Surrogate-model predictions

Formula  Theory  Remark  Separation work [J/m2]
Pnma GdAlO3(100) on F-43m ScNiBi(110)  ML-predicted r2SCAN+rVV10  -  1.1
YGa$_{2}$(0001) on Ta(110)  ML-predicted r2SCAN+rVV10  -  3.4
Y$_{5}$Ge$_{3}$(0001) on cubic CdS(111)B  ML-predicted r2SCAN+rVV10  this method failed a lab check: work of separation  2.3
Na$_{3}$AgO$_{2}$(110) on BaMgF$_{4}$(010)  ML-predicted r2SCAN+rVV10  -  0.7
Pm-3m MgAg(111) on Fd-3m Bi2Ru2O7(111)  ML-predicted r2SCAN+rVV10  -  2.4
Mo(110) on perovskite CaSnO$_{3}$(010)  ML-predicted r2SCAN+rVV10  this method failed a lab check: work of separation  3.2
PtSe$_{2}$(0001) on Fe$_{3}$Al$_{2}$Si$_{4}$(010)  ML-predicted r2SCAN+rVV10  -  1.2
Pnma NiGe(101) on Pm-3m LaMg(110)  ML-predicted r2SCAN+rVV10  -  2.7